Rough figures, taken from calculations and perturbed at random

* hexagonal La2O3 [No. 164], V_O–V_O: approximate HSE06 hybrid DFT (-4/-3) charge transition level above the VBM 5.13 eV
* alpha-Al2O3, N_O–Cl_O: approximate HSE06 hybrid DFT (remark: the host may rearrange around Cl_O–N_O(-2); at or just beyond a band edge in HSE06) (-2/0) charge transition level above the VBM 7.85 eV
* monoclinic ZrO2, La_Zr–Al_Zr: approximate HSE06 hybrid DFT (remark: the host may rearrange around Al_Zr–La_Zr(0)) (-2/0) charge transition level above the VBM 1.79 eV
* ferroelectric orthorhombic HfO2, H_i–H_i: approximate HSE06 hybrid DFT (-2/0) charge transition level above the VBM 3.77 eV
* α-quartz SiO2 [P3221], Al on Si's site next to Hf on Si's site: approximate HSE06 hybrid DFT (remark: the host may rearrange around Al_Si–Hf_Si(+1)) (0/+1) charge transition level above the VBM 0.28 eV
* HfZrO4 [No. 7], N_O–N_O, chemically ordered alloy: approximate HSE06 hybrid DFT (+1/+2) charge transition level above the VBM 2.26 eV
* Si, Fe_i: approximate HSE06 hybrid DFT (0/+1) charge transition level above the VBM 1.16 eV
* wurtzite AlN [P63mc], C on N's site next to Y on Al's site: approximate HSE06 hybrid DFT (remark: C_N–Y_Al(+4) may not be converged) (+3/+4) charge transition level above the VBM 0.59 eV